{"formula": "AgScGeS3", "sg": "Pnma", "case": "S vacancy", "xc": "ML-r2SCAN with HSE06 band edges", "remark": "further charges may be stable", "transition level above valence band (0/-1) [eV]": 1.38}
{"formula": "CuMg2GaSe4", "sg": "I-42m", "case": "Li-for-Mg substitution", "xc": "ML-DFT-HSE06", "remark": "further charges may be stable", "transition level above valence band (0/-1) [eV]": 0.32}
{"formula": "ordered MgSe0.75S0.25", "sg": "P-43m", "case": "Se vacancy", "xc": "ML-DD-RSH-CAM", "remark": "further charges may be stable", "transition level above valence band (0/-1) [eV]": 4.62}
{"formula": "GeSi2Se6", "sg": "P21/c", "case": "Sb-for-Se substitution", "xc": "ML-r2SCAN+rVV10 with HSE06 band edges", "remark": "further charges may be stable", "transition level above valence band (0/-1) [eV]": 1.55}
{"formula": "CuAlTe2", "sg": "Pm", "case": "Mg-for-Cu substitution", "xc": "ML-DD-RSH-CAM", "remark": "further charges may be stable", "transition level above valence band (0/-1) [eV]": 1.87}
{"formula": "BaMo2S3", "sg": "P-1", "case": "K-for-Ba substitution", "xc": "ML-r2SCAN+rVV10 with HSE06 band edges", "remark": "further charges may be stable", "transition level above valence band (0/-1) [eV]": 0.11}
{"formula": "K3NbSe4", "sg": "Pnma", "case": "H interstitial defect", "xc": "ML-DD-RSH-CAM", "remark": "further charges may be stable", "transition level above valence band (0/-1) [eV]": 2.41}
{"formula": "Dy3CuGeSe7", "sg": "P63", "case": "Sb-for-Ge substitution", "xc": "ML-r2SCAN with HSE06 band edges", "remark": "further charges may be stable; 4f levels left out", "transition level above valence band (0/-1) [eV]": 1.34}
{"formula": "Al2O3", "sg": "R-3c", "case": "Ca-for-Al substitution", "xc": "ML-DFT-HSE06", "remark": "further charges may be stable", "transition level above valence band (0/-1) [eV]": 0.95}
{"formula": "Ba2Bi4S13", "sg": "P21/c", "case": "N-for-S substitution", "xc": "ML-DD-RSH-CAM", "remark": "further charges may be stable", "transition level above valence band (0/-1) [eV]": 1.09}
{"formula": "SiC", "sg": "F-43m", "case": "Be-for-Si substitution", "xc": "ML-DFT-HSE06", "remark": "further charges may be stable", "transition level above valence band (0/-1) [eV]": 0.41}
{"formula": "Mg6GaN5", "sg": "P63/mcm", "case": "Mg-on-Ga antisite defect", "xc": "ML-r2SCAN with HSE06 band edges", "remark": "further charges may be stable", "transition level above valence band (0/-1) [eV]": 0.77}
{"formula": "RuTe2", "sg": "P63/mmc", "case": "Te-on-Ru antisite defect", "xc": "ML-DFT-HSE06", "remark": "further charges may be stable", "transition level above valence band (0/-1) [eV]": 0.79}
{"formula": "Sb2GeO7", "sg": "Pmn21", "case": "C-for-Sb substitution", "xc": "ML-DFT-HSE06", "remark": "further charges may be stable", "transition level above valence band (0/-1) [eV]": 1.28}
{"formula": "SrMgSi", "sg": "Pnma", "case": "Sr vacancy", "xc": "ML-DFT-HSE06", "remark": "further charges may be stable", "transition level above valence band (0/-1) [eV]": 0.00}
{"formula": "Mg2GeO4", "sg": "Fd-3m", "case": "Al on Ge's site", "xc": "ML-DFT-HSE06", "remark": "further charges may be stable", "transition level above valence band (0/-1) [eV]": 1.13}
{"formula": "CaNb2O6", "sg": "C2/m", "case": "W-for-Nb substitution", "xc": "ML-r2SCAN with HSE06 band edges", "remark": "further charges may be stable", "transition level above valence band (0/-1) [eV]": 4.83}
{"formula": "AgInSe2", "sg": "P-4m2", "case": "Co-for-Ag substitution", "xc": "ML-DFT-HSE06", "remark": "further charges may be stable", "transition level above valence band (0/-1) [eV]": 1.27}
{"formula": "BiGaIr2S6", "sg": "P21/m", "case": "C-for-S substitution", "xc": "ML-r2SCAN with HSE06 band edges", "remark": "further charges may be stable", "transition level above valence band (0/-1) [eV]": 0.28}
{"formula": "YSc3Se6", "sg": "P21/m", "case": "Fe-for-Sc substitution", "xc": "ML-DFT-HSE06", "remark": "further charges may be stable", "transition level above valence band (0/-1) [eV]": 0.34}
{"formula": "GaZrTaO6", "sg": "P321", "case": "O vacancy", "xc": "ML-DFT-HSE06", "remark": "further charges may be stable", "transition level above valence band (0/-1) [eV]": 4.70}
{"formula": "ordered Hf0.5Zr0.5O2", "sg": "P-1", "case": "Al-for-Zr substitution", "xc": "ML-r2SCAN with HSE06 band edges", "remark": "further charges may be stable", "transition level above valence band (0/-1) [eV]": 1.17}
{"formula": "Sr2AlGeP", "sg": "P21/m", "case": "Cu-for-Ge substitution", "xc": "ML-r2SCAN+rVV10 with HSE06 band edges", "remark": "further charges may be stable", "transition level above valence band (0/-1) [eV]": 0.33}
{"formula": "Cu2Al2Te3S", "sg": "C2", "case": "Cu vacancy", "xc": "ML-DFT-HSE06", "remark": "further charges may be stable", "transition level above valence band (0/-1) [eV]": 0.05}
{"formula": "SrGaSnH", "sg": "P3m1", "case": "Cr-for-Ga substitution", "xc": "ML-r2SCAN with HSE06 band edges", "remark": "further charges may be stable", "transition level above valence band (0/-1) [eV]": 0.38}
{"formula": "Zn2SnSiP4", "sg": "I-4", "case": "Ge on P's site", "xc": "ML-r2SCAN with HSE06 band edges", "remark": "further charges may be stable", "transition level above valence band (0/-1) [eV]": 0.64}
{"formula": "Ba4GaAl5WO16", "sg": "I-4m2", "case": "N on O's site", "xc": "ML-DFT-HSE06", "remark": "further charges may be stable", "transition level above valence band (0/-1) [eV]": 2.25}
{"formula": "Ba3TaP3O", "sg": "P-1", "case": "Ta vacancy", "xc": "ML-DFT-HSE06", "remark": "further charges may be stable", "transition level above valence band (0/-1) [eV]": 1.51}
{"formula": "C", "sg": "Fd-3m", "case": "Al at a substitutional site", "xc": "ML-DFT-r2SCAN", "remark": "further charges may be stable", "transition level above valence band (0/-1) [eV]": 1.05}
{"formula": "ordered Ca3SbAs0.5P0.5", "sg": "P21/c", "case": "Si-for-As substitution", "xc": "ML-r2SCAN+rVV10 with HSE06 band edges", "remark": "further charges may be stable", "transition level above valence band (0/-1) [eV]": 0.75}
{"formula": "InAsSe3", "sg": "Pnma", "case": "As vacancy", "xc": "ML-r2SCAN+rVV10 with HSE06 band edges", "remark": "further charges may be stable", "transition level above valence band (0/-1) [eV]": 0.47}
{"formula": "c-BN", "case": "O-for-N substitution", "xc": "ML-r2SCAN with HSE06 band edges", "remark": "further charges may be stable", "transition level above valence band (0/-1) [eV]": 5.80}